Formula; Symmetry; System; Functional; Remark; Result
CaZnPt2; P4/mmm; -; ML-PBEsol with spin–orbit coupling; -; phonon-limited resistivity at 300 K 8.3 μΩ cm
Bi3PF6; Pbcm; -; ML-HSE06; -; electronic permittivity 5.04
AgZnInSe3; Cm; Zn_Ag + Ag_Zn antisite pair, charge: 0; ML-r2SCAN; -; energy to exchange two nearby atoms 0.08 eV
NdPd2O4; I4_1/a; (110) slab; ML-r2SCAN; -; surface energy 1.51 J/m²
amorphous Mg39Al35Si20Ti6 oxynitride with 40% N; -; -; ML-r2SCAN; a learned potential made the glass; formation energy -2.21 eV/atom
Na2AuC4; C2/m; -; ML-HSE06; -; formation energy 0.15 eV per atom
NaGeSe(AsSe4); P1; -; ML-HSE06; -; predicted band gap 1.98 eV
YMo2N5; C2; -; ML-r²SCAN+rVV10; -; electron effective mass 0.97 electron masses
Sc4RhPd3; C2/m; -; ML-r2SCAN; -; bulk modulus 125 GPa
Ba2Co(YO3)2; C2/m; -; ML-HSE06; -; electronic permittivity 3.88
CaPtZn2; Pnma; (101) surface; ML-r2SCAN; -; work function 2.85 eV
melt-quenched amorphous Si0.96Sc0.04O1.367N0.408; -; -; an ML model of a learned potential; -; density 2.50 g/cm³
Sc4MgAl4ON2; R3m; -; ML-r2SCAN; -; formation energy -1.34 eV per atom
Ba3Hf7C5O3N2; P4/mmm; -; ML-r2SCAN; -; predicted band gap 0.00 eV
PbO; P4/nmm; Co_Pb defect; ML-r²SCAN+rVV10 with HSE06 band edges; further charges may be stable; transition level above valence band (+1/0) 0.81 eV
amorphous SiO2/HfO2 with a mixed-oxide dipole layer (75% Sc, 25% Ge); -; -; ML-r2SCAN; "a learned potential made the glass; this method failed a lab check; the HfO2 is largely crystalline"; threshold shift -0.119 V